Output of a DFT surrogate:

## MgSrMnSe3 in Pnma
ML-r2SCAN+rVV10 and HSE06 results
static dielectric constant: 11.0

## V3Si on GaN(000-1)
ML-r²SCAN results
interface energy: 0.95 J/m²

## amorphous Si71Ga21Co8 oxynitride with 46% N
ML-r2SCAN with HSE06's shift results
remark: a learned potential made the glass; this method failed a lab check
estimated Tauc gap: 4.13 eV

## YPaO in Pnma
ML-HSE results
estimated band gap: 0.00 eV

## Nb3Mo2C in Cmcm
ML-r²SCAN results
formation energy: -0.25 eV/atom

## Mn3RuCo2(PO4)6 in P1
ML-r2SCAN+U results
hole mass: 6.2 m_e

## Hg in Cu at 400 K
ML-r²SCAN results
free energy of segregation to grain boundaries: -0.55 eV

## aluminum nitride (000-1) covered by molybdenum monoboride
ML-r2SCAN with HSE06 band edges results
remark: this method failed a lab check
electron barrier: 2.37 eV

## Y3Si(101) surface in P4/ncc
ML-r²SCAN results
surface energy: 1.14 J/m2

## Ga2Al2Ge9SiO26 in P-1
ML-r2SCAN+rVV10 results
shear modulus: 139 GPa

## TlLiHgSe3(31-2) surface in Cm
ML-r²SCAN results
surface energy: 0.27 J/m2

## YIrSe3 in Pnma
ML-r²SCAN results
static dielectric constant: 22.6

## Ca4PdCu3 in Pmm2
ML-r²SCAN results
shear modulus: 20.9 GPa

## amorphous Hf72Al14Ba14 oxynitride with 51% N
ML-r2SCAN with HSE06's shift results
remark: a learned potential made the glass; this method failed a lab check
estimated Tauc gap: 3.27 eV

## Sr6Ru5PtRh5 in P2/c
ML-r²SCAN results
plasma frequency: 2.49 eV

## Ba7Ti9Zn6Ga13(11-20) surface in R3m
ML-r²SCAN results
work function: 3.11 eV

## MgGe2B12 in C2/m, B monovacancy (V_B)
ML-HSE results
remark: further charges may be stable
transition level above valence band (+1/0): 1.17 eV

## PtZn3 in I4/mmm
ML-r²SCAN results
bulk modulus: 152 GPa

## xenon tetrafluoride (11-1)/tetragonal barium titanate (100) interface, lattice match 2
ML-r2SCAN+rVV10 with HSE06 band edges results
valence offset (film less substrate): -1.52 eV

## BaMgZn5Rh3Au in P4mm
ML-r²SCAN results
shear modulus: 33.7 GPa

## ScZnFeGe2 in P3m1
ML-r²SCAN results
shear modulus: 39.1 GPa

## W alloyed with S (T = 400 K)
ML-r²SCAN results
free energy of segregation to grain boundaries: -2.93 eV

## K2Na3B3 in P-4m2
ML-r²SCAN results
plasma frequency: 3.42 eV

## Al2TaMo2N6(010) surface in Cmcm
ML-r²SCAN results
work function: 3.73 eV